These calculated values have been blurred a little, so none is exact

1. 4H-silicon carbide, complex formed by a phosphorus-for-silicon substitution and a chlorine-for-carbon substitution (PSi–ClC): approximate HSE06 complex binding energy (Cl_C⁰ + P_Si⁺ -> (Cl_C–P_Si)⁺, > 0 is attractive) 0.98 eV
2. w-aluminum nitride, complex formed by a missing nitrogen atom and a sulfur-for-nitrogen substitution (VN–SN): approximate HSE06 complex binding energy (S_N⁰ + v_N²⁻ -> (S_N–v_N)²⁻, > 0 is attractive) 1.51 eV
3. β-gallium(III) oxide, complex formed by a missing gallium atom and a tin-for-gallium substitution (VGa–SnGa): approximate HSE06 (remark: Sn_Ga–v_Ga can rearrange into a lower defect; v_Ga can rearrange into a lower defect) complex binding energy (neutral defects, > 0 is attractive) 3.73 eV
4. hexagonal lanthana (space group P-3m1), migration of the manganese interstitial, doubly positive, unpaired electrons: 5: approximate r2SCAN (remark: The lowest form's or the saddle's largest moves, in the smaller cell and then in HSE06, add up to over 0.8 Å, so HSE06's value is less sure) energy barrier for migration within the (0 0 1) plane 0.07 eV
5. monoclinic zirconium dioxide (space group P2₁/c), complex formed by a silicon-for-zirconium substitution and a calcium-for-zirconium substitution (SiZr–CaZr): approximate HSE06 (remark: some electrons of Ca_Zr–Si_Zr(-3) may be the host's own) complex binding energy (Ca_Zr²⁻ + Si_Zr⁻ -> (Ca_Zr–Si_Zr)³⁻, > 0 is attractive) 0.07 eV
6. wurtzite gallium nitride (space group P6₃mc), complex formed by a missing gallium atom and an arsenic-for-nitrogen substitution (VGa–AsN): approximate HSE06 (remark: As_N–v_Ga can rearrange into a lower defect) (2-/3-) triple acceptor level above the valence band 3.27 eV
7. HfZrO4 (space group Pc), Si on Hf's site next to W on Hf's site, an ordered alloy: approximate HSE06 complex binding energy (Si_Hf⁰ + W_Hf⁻ -> (Si_Hf–W_Hf)⁻, > 0 is attractive) 0.11 eV
8. cubic yttria, complex formed by an oxygen self-interstitial and a fluorine-for-oxygen substitution (Oᵢ–F_O): approximate HSE06 (remark: F_O–O_i(-1) has rearranged away from the named sites) complex binding energy (n-type limit, EF = Ec, > 0 is attractive) 0.94 eV
9. monoclinic hafnia (space group P2₁/c), complex formed by a nitrogen-for-oxygen substitution and a lanthanum-for-hafnium substitution (NO–LaHf): approximate HSE06 complex binding energy (EF = Ev + Eg/2, > 0 is attractive) -0.41 eV
10. ordered crystalline IGZO (space group P2/m), migration of the lithium interstitial, singly positive: approximate HSE06 barrier to migration in the [0 1 0] direction 0.3 eV
11. alpha-aluminum oxide, complex formed by a carbon-for-oxygen substitution and a carbon-for-oxygen substitution (CO–CO): approximate HSE06 (remark: C_O–C_O(-4) may not be converged; a level of C_O–C_O may be missing) complex binding energy (C_O²⁻ + C_O²⁻ -> (C_O–C_O)⁴⁻, > 0 is attractive) 0.02 eV
12. orthorhombic disilicon dinitride oxide (space group Cmc2₁), migration of the silver interstitial, singly positive: approximate r2SCAN barrier to migration in the [0 0 1] direction 0.8 eV
13. zincblende gallium arsenide (space group F-43m), complex formed by a missing gallium atom and a selenium-for-arsenic substitution (VGa–SeAs): approximate HSE06 (-/2-) double acceptor level above the valence band 0.56 eV
14. bixbyite indium(III) oxide (space group Ia-3), complex formed by a titanium-for-indium substitution and a nitrogen-for-oxygen substitution (TiIn–NO): approximate HSE06 (3+/2+) triple donor level below the conduction band 1.55 eV
15. wurtzite zinc oxide (space group P6₃mc), complex formed by a nitrogen-for-oxygen substitution and a lithium-for-zinc substitution (NO–LiZn): approximate HSE06 (remark: Li_Zn probably holds its hole too weakly here) complex binding energy (Li_Zn⁻ + N_O⁰ -> (Li_Zn–N_O)⁻, > 0 is attractive) 0.23 eV
16. zircon-type hafnium silicate (space group I4₁/amd), migration of the platinum interstitial, net charge 0: approximate r2SCAN barrier to migration in the [0 0 1] direction 0.48 eV
17. diamond-cubic germanium, complex formed by a fluorine interstitial defect and the vacancy (Fᵢ–v_Ge): approximate HSE06 (2-/3-) triple acceptor level above the valence band 0.9 eV
18. InP (space group F-43m), As migration by the vacancy mechanism, zinc-blende, on P's site, paired with a vacancy of P, charge +1: approximate HSE06 energy barrier for three-dimensional migration 2.83 eV
19. zincblende zinc selenide, complex formed by a missing zinc atom and a nitrogen-for-selenium substitution (VZn–NSe): approximate HSE06 (remark: N_Se–v_Zn can rearrange into a lower defect) complex binding energy (EF = Ev + Eg/2, > 0 is attractive) -0.39 eV
20. rutile tin dioxide (space group P4₂/mnm), migration of the beryllium interstitial, doubly positive: approximate r2SCAN barrier to migration in the [0 0 1] direction 0.38 eV
21. diamond cubic silicon, complex formed by a substitutional tin impurity and a substitutional sulfur impurity (SnSi–SSi): approximate HSE06 complex binding energy (n-type limit, EF = Ec, > 0 is attractive) 0.05 eV
22. C (carbon) (space group Fd-3m), complex formed by a hydrogen interstitial defect and a substitutional boron impurity (Hᵢ–B_C): approximate HSE06 (0/-) acceptor level above the valence band 3.91 eV
23. zincblende zinc sulphide (space group F-43m), migration of the indium interstitial, triply positive: approximate r2SCAN (remark: In r2SCAN a form with the displaced host atom further from the guest, or the host further rearranged, lies up to 0.3 eV below the lowest compact form) energy barrier for three-dimensional migration 1.59 eV
24. rocksalt titanium carbide (space group Fm-3m), migration of the helium interstitial: approximate r2SCAN energy barrier for three-dimensional migration 0.35 eV